Compound  Space group  Theory  Bulk resistivity at room temperature [micro-ohm cm]
BaBi3Sb3P  Pm-3m  ML-PBEsol + SOC  56